Approximate values from a learned model

compound & space group & system & theory & remark & result \\
\hline
Si2MgCu2 & Immm & (011) surface & ML-r²SCAN & - & surface energy 0.94 J m⁻² \\
Y₂Sb & C2/m & - & ML-r²SCAN & - & compression modulus 59 GPa \\
Sr₂Cu₂In & P4/mbm & - & ML-r²SCAN & - & ρ(300 K) 33.7 μΩ·cm \\
In₀.₂₅Ga₀.₇₅N/Al₀.₁₈₇₅Ga₀.₈₁₂₅N heterostructure (substrate: GaN(0001)) & - & - & ML-HSE06+SOC & this method failed a lab check & conduction band lineup (second layer measured from the first layer) 0.89 eV \\
a-Hf-Ta-O (cation ratio Hf:Ta = 66:34) & - & - & ML-r²SCAN & a learned potential made the glass & static relative permittivity εr 19.0 \\
Hf₂Zr₉Fe₄Ge₅F₆ & Cmce & - & ML-r²SCAN & - & formation energy -1.53 eV per atom \\
Ba₂ErTe₄ & R3̄m & - & ML-r2SCAN+rVV10 & - & modulus of elasticity in shear 11.2 GPa \\
K3Bi3Ti4V2O18 & P2 & - & ML-r²SCAN & without LO-TO splitting & highest Γ-point phonon frequency 897 1/cm \\
LuHfSn4Sb2 & Amm2 & - & ML-r2SCAN+rVV10 & - & formation energy -0.35 eV per atom \\
RaCdSiS4 & Ama2 & Cd and S on each other's sites, charge: 0 & ML-r2SCAN+rVV10 & - & close anti-site pair energy 4.84 eV \\
Pb₃Ir gate electrode on a-Al₂O₃ & - & - & ML-r²SCAN & a learned potential made the glass; this method failed a lab check & gate electrode EWF 4.06 eV \\
rhombohedral TlBiS₂(0001)/M-fergusonite PrNbO₄(010) interface & - & - & ML-r2SCAN+rVV10 with HSE06 band edges & 4f levels left out & valence band lineup (film measured from the substrate) 3.66 eV \\
a-Zr-Ga-Te-O (cation ratio Zr:Ga:Te = 44:39:17) & - & - & ML-r²SCAN & a learned potential made the glass & static relative permittivity εr 17.1 \\
Sb4SnTe7 & P-3m1 & - & ML-r2SCAN+rVV10 & - & modulus of elasticity in shear 21.9 GPa \\
a-La₁₉.₉Si₁₇.₁Ta₂.₈O₃₈.₅N₂₁.₇ & - & - & ML-r²SCAN & a learned potential made the glass & formation energy E_f -2.63 eV per atom \\
Ga₂SiN₃ & Pmc2₁ & - & ML-HSE06 & - & estimated bandgap 3.24 eV \\